# Properties predicted by machine learning for real and hypothetical materials (not first-principles results)

- Ra4SnSiS8 (space group Pmc21), (010) surface: ML-r²SCAN+rVV10 ionization potential (IP) 4.59 eV
- In2GeS (space group Pna21), (110) surface: ML-r2SCAN ionization potential (IP) 4.94 eV
- Mg4SrO5 (space group I4), (110) facet: ML-r2SCAN ionization potential (IP) 4.37 eV
- ordered In0.8Ga0.2N (space group I-4), (120) facet: ML-r2SCAN ionization potential (IP) 5.32 eV
- Zr2InSiN5 (space group P-3), (0001) facet: ML-r²SCAN+rVV10 ionization potential (IP) 5.82 eV
- La3BeInS7 (space group P63), (10-10) surface: ML-r2SCAN ionization potential (IP) 5.60 eV
- BTiSbO6 (space group P42nm), (110) facet: ML-r2SCAN ionization potential (IP) 7.97 eV
- GaZnAgTe3 (space group Cm), (010) facet: ML-r²SCAN+rVV10 ionization potential (IP) 5.27 eV
- BaK2S2 (space group I4/mmm), (110) facet: ML-r²SCAN+rVV10 ionization potential (IP) 3.97 eV
- SnMgAs2 (space group I-42d), (110) facet: ML-r²SCAN+rVV10 ionization potential (IP) 5.46 eV
- ordered Cs1.5K0.5TcO4 (space group P-1), (001) facet: ML-r2SCAN ionization potential (IP) 2.08 eV
- Hf2AlYAg2Se8 (space group P2221), (101) facet: ML-r2SCAN ionization potential (IP) 5.36 eV
- Sc4MgPbTl6S12 (space group P-1), (1-12) facet: ML-r2SCAN ionization potential (IP) 5.02 eV
- Zr5Cs4O12 (space group P-3m1), (0001) facet: ML-r²SCAN+rVV10 ionization potential (IP) 4.25 eV
- FeAgO2 (space group Fdd2), (120) facet: ML-r2SCAN ionization potential (IP) 5.20 eV
- Ga2CaGeO6 (space group C2/c), (112) facet: ML-r2SCAN ionization potential (IP) 7.04 eV
- MnBa24Si7O40 (space group Fdd2), (130) facet: ML-r2SCAN ionization potential (IP) 3.04 eV
- LiTeCs (space group P4/nmm), (001) surface: ML-r2SCAN ionization potential (IP) 2.80 eV
- β-UO4H2, (010) facet: ML-r²SCAN+rVV10 ionization potential (IP) 7.28 eV
- NaIn5Hf2B8O24 (space group P63/m), (0001) facet: ML-r2SCAN ionization potential (IP) 5.89 eV
- AlTe (space group P63/mmc), (10-10) surface: ML-r²SCAN+rVV10 ionization potential (IP) 5.23 eV
- CaRhO4 (space group Pbcn), (111) surface: ML-r2SCAN ionization potential (IP) 6.08 eV
- FeBO3 (space group R-3c), (10-14) surface: ML-r²SCAN+U+rVV10 ionization potential (IP) 7.34 eV
- PtCa2O4 (space group Cmmm), (201) facet: ML-r2SCAN ionization potential (IP) 4.13 eV
- LaSiAs2F (space group Pca21), (110) facet: ML-r2SCAN ionization potential (IP) 4.61 eV
- MgCdZn2Se4 (space group I-42m), (110) surface: ML-r²SCAN+rVV10 ionization potential (IP) 6.18 eV
- TcLa2Ca2K5H20 (space group C2), (11-1) facet: ML-r2SCAN ionization potential (IP) 3.12 eV
- Cs3Rb3Ag2Te2 (space group P4/nmm), (001) surface: ML-r²SCAN+rVV10 ionization potential (IP) 2.48 eV
- SnGaTe3 (space group R-3), (0001) facet: ML-r²SCAN+rVV10 ionization potential (IP) 5.41 eV
- MgPbLi2O4 (space group I-4m2), (114) facet: ML-r2SCAN ionization potential (IP) 5.76 eV
- Fe2O4 (space group C2/m), (20-1) facet: ML-r2SCAN ionization potential (IP) 7.43 eV
- Zn2Sb3O5N3 (space group Cmc21), (100) facet: ML-PBEsol ionization potential (IP) 5.94 eV